Surrogate-model predictions

LaMg3 (110)/AlNbO4 (110) interface; ML-r²SCAN+rVV10 (remark: this method failed a lab check: work of separation); interface separation energy: 1.63 J/m2
Pt3Sn (111)/Ti-terminated Ti2SnC (0001) stack; ML-r²SCAN+rVV10 (remark: this method has passed no lab check, and failed one on pairs that react); work of interfacial separation per unit area: 4.87 J/m2
SrPd2 (110)/NiAl (110) interface; ML-r²SCAN+rVV10; interface separation energy: 2.78 J/m2
Im-3m Li(100) on P-6m2 LiPd(10-11); ML-r²SCAN+rVV10; interface separation energy: 1.46 J/m2
NbTe2 (20-1)/YH2 (111) interface; ML-r²SCAN+rVV10; interface separation energy: 1.5 J/m2
P6222 NbSi2(10-10) on P6/mmm ThNi2(10-11); ML-r²SCAN+rVV10; interface separation energy: 3.63 J/m2
I41md NbP(001) on I4/mmm XeF2(101); ML-r²SCAN+rVV10 (remark: this method failed a lab check: work of separation); interface separation energy: 4.79 J/m2
CoGe (001)/Ru (0001) interface; ML-r²SCAN+rVV10; interface separation energy: 3.74 J/m2
LaCd (111)/hexagonal C (0001) interface; ML-r²SCAN+rVV10; interface separation energy: 0.84 J/m2
Fdd2 Y3Ge5(011) on Pm-3m ThRh3(100); ML-r²SCAN+rVV10; interface separation energy: 4.58 J/m2
Pm-3m TbZn(110) on P4/mbm Hf3Ge2(100); ML-r²SCAN+rVV10; interface separation energy: 2.69 J/m2
Ru2B3 (10-12)/SnO2 (100) interface; ML-r²SCAN+rVV10 (remark: this method failed a lab check: work of separation); interface separation energy: 2.26 J/m2
I4/mmm In(001) on Im-3m W(111); ML-r²SCAN+rVV10; interface separation energy: 3.04 J/m2
Pnma TlAgTe(001) on I-42d SiO2(101); ML-r²SCAN+rVV10; interface separation energy: 1.78 J/m2
Cr2AlC (0001)/Pb (100) interface; ML-r²SCAN+rVV10; interface separation energy: 2.66 J/m2
HfB2 (0001)/TaSb2 (10-1) interface; ML-r²SCAN+rVV10; interface separation energy: 2.77 J/m2
Y4C5 (110)/ScSe (100) interface; ML-r²SCAN+rVV10; interface separation energy: 1.16 J/m2
Pt (001)/LiAlO2 (100) stack; ML-r²SCAN+rVV10 (remark: this method failed a lab check: a work of adhesion's change between two substrates); work of interfacial separation per unit area: 0.69 J/m2
Bi2Ir2O7 (111)/tetragonal MoO2 (100) interface; ML-r²SCAN+rVV10; interface separation energy: 1.13 J/m2
Ti2O (01-11)/Mg2GeO4 (110) interface; ML-r²SCAN+rVV10 (remark: this method failed a lab check: work of separation); interface separation energy: 2.58 J/m2
Li (110)/Li3PO4 (010) stack; ML-r²SCAN+rVV10 (remark: this method failed a lab check: a work of adhesion's change between two substrates); work of interfacial separation per unit area: 0.67 J/m2
ScPtSb (110)/cubic LaAlO3 (110) interface; ML-r²SCAN+rVV10; interface separation energy: 1.64 J/m2
TiW (110) [bcc (110)]/HfW2 (110) interface; ML-r²SCAN+rVV10; interface separation energy: 4.96 J/m2
Al (100)/ZrSi2 (010) interface; ML-r²SCAN+rVV10; interface separation energy: 2.73 J/m2
Rh (111)/β-silicon nitride-structured Si3N4 (0001) stack; ML-r²SCAN+rVV10 (remark: this method failed its lab check); work of interfacial separation per unit area: 2.71 J/m2
FeCo (110)/Cu2GeSe3 (010) interface; ML-r²SCAN+rVV10 (remark: this method failed a lab check: work of separation); interface separation energy: 2.32 J/m2
ZrCoBi (100)/ZnIn2Te4 (100) interface; ML-r²SCAN+rVV10; interface separation energy: 1.39 J/m2
Sn (110)/CuTe (001) interface; ML-r²SCAN+rVV10; interface separation energy: 0.49 J/m2
Nb (100)/Pt (110) interface; ML-r²SCAN+rVV10; interface separation energy: 5.88 J/m2
Pmn21 WTe2(001) on Fm-3m Rb2PtCl6(110); ML-r²SCAN+rVV10 (remark: this method failed a lab check: work of separation); interface separation energy: 0.2 J/m2
P63/mmc Mg(10-10) on I4/mmm In(101); ML-r²SCAN+rVV10; interface separation energy: 1.19 J/m2
PbS (110)/Sr2SnS4 (010) interface; ML-r²SCAN+rVV10; interface separation energy: 0.56 J/m2